Estimated by a model fitted to DFT

surrogate HSE06 predicts that a nearest-neighbor pair of Sn at an In site and a Ca_In substitution in CuAu-I ordered InGaAs2 (an ordered alloy) has a binding energy associated with Ca_In(-1) + Sn_In(+1) → Ca_In–Sn_In(0) of 0.25 eV. estimated r2SCAN gives F hopping via vacancies in TaN (P-6m2) (WC-type, on Ta's site, paired with a vacancy of Ta) a hopping barrier for long-range diffusion of 3.97 eV. ML-HSE06 predicts that Y occupying one Ga site adjacent to the F-on-N substitution in wurtzite GaN (remark: shallow levels aren't counted) has a CBM-referenced depth of ε(+2/0) of 0.66 eV. ML-estimated HSE06 gives the nearest-neighbour configuration of one Be atom in place of a host Hf atom and substitutional Si on the Hf site in baddeleyite-type HfO2 a neutral complex dissociation energy of 1.28 eV. surrogate HSE06 predicts that interstitial N next to interstitial Na in hexagonal La2O3 (remark: shallow levels aren't counted) has a transition level below conduction band (+3/+2) of 3.52 eV. estimated HSE06 gives Cd on Hf's site next to Mg on Hf's site in Hf0.5Zr0.5O2 in hafnia's polar orthorhombic form, with Hf and Zr in alternate (001) planes a complex binding energy, Cd_Hf(0) + Mg_Hf(0) → Cd_Hf–Mg_Hf(0) of 1.26 eV. estimated HSE06 predicts that an interstitial vanadium atom complexed with Nb at a substitutional site in Ge has a binding energy Eb (> 0 is attractive) for (Nb_Ge–vanadium_i)^{×} from Nb_Ge^{•} + vanadium_i^{×} + e⁻ of 1 eV. estimated HSE gives a pair made of a chlorine atom occupying a nitrogen lattice site and a vanadium interstitial defect in h-boron nitride a binding energy (positive if they attract) (Cl_N(0) + vanadium_i(+1) → Cl_N–vanadium_i(+1)) of 2.18 eV. ML-HSE06 predicts that a nearest-neighbor pair of interstitial hydrogen and iodine replacing a tellurium atom in zinc-blende CdTe has a complex binding energy, I_Te(+1) + H_i(-1) → I_Te–H_i(0) of 0.7 eV. ML-predicted HSE06 gives the 1NN complex of an extra Co atom between lattice sites with Cl substituting for O in monoclinic ZrO2 a binding energy (attraction positive) for Cl_O(+1) + Co_i(+1) → Cl_O–Co_i(+2) of -0.02 eV. ML-HSE06 predicts that K at an interstitial site and a single Mg atom replacing Ga side by side in zinc-blende GaAs has a binding energy of the complex formed via Mg_Ga(-1) + K_i(+1) → Mg_Ga–K_i(0) of 0.42 eV. surrogate HSE06 gives the Mn interstitial immediately neighbouring Si on the N sublattice in β-Si3N4 (remark: shallow levels aren't counted) a +2/+1 level, VBM-referenced of 2.23 eV. ML-HSE06 gives F on O's site next to Mg on Si's site in orthorhombic Si2N2O a pair binding energy (F_O(-1) + Mg_Si(-2) → F_O–Mg_Si(-3)) of -0.64 eV. surrogate HSE06 gives a Cu atom at an interstitial site beside As substituting for Si in α-quartz SiO2 (remark: shallow levels aren't counted) a transition level below conduction band (+1/0) of 4.68 eV. estimated HSE06 gives N on O's site next to W on Sn's site in alpha-SnO (P4/nmm) an energy released by the reaction N_O(-1) + W_Sn(+2) → N_O–W_Sn(+1) of 0.83 eV. ML-predicted HSE06 predicts that a Fe atom at an interstitial site beside As on the Si site in silicon has a pair binding energy for a Fermi level at the conduction band's bottom of 0.09 eV. ML-predicted HSE06 predicts that a complex of substitutional B on the C site and one Li atom in an interstitial position at nearest-neighbour separation in 4H-SiC has a binding energy of the complex formed via B_C(-1) + Li_i(+1) → B_C–Li_i(0) of 1.03 eV. ML-HSE06 predicts that the Al_Ge-Si_O complex in quartz-type GeO2 (remark: shallow levels aren't counted) has a transition level above valence band (0/-1) of 3.9 eV. ML-HSE06 predicts that migration of interstitial Sc in ZrSiO4 (I41/amd) (zircon-type, charge +1) has a migration barrier of 0.28 eV. ML-estimated r2SCAN gives Co on interstitial sites [+1] in GaP (F-43m) (zinc-blende) a migration barrier of 0.67 eV. ML-predicted r2SCAN predicts that Ni-site As with an adjacent Ni vacancy in fluorite-type NiSi2 has an activation energy for migration of 3.01 eV. estimated HSE06 gives the Li_Zn-Na_Ga complex in InGaZnO4 (P2/m) (an ordered alloy) a stabilization energy of the pair in Li_Zn(+1) + Na_Ga(0) → Li_Zn–Na_Ga(+1) of 1.04 eV. ML-estimated HSE06 gives a B atom occupying a Be site beside a B atom occupying a Be site in wurtzite BeO (remark: shallow levels aren't counted) a ε(-4/-5) − E_V of 9.47 eV. ML-predicted HSE06 gives Li on W's site next to N on S's site in 2H-WS2 (P63/mmc) (remark: shallow levels aren't counted) a depth of the 0/-1 level below the CBM of 1.15 eV.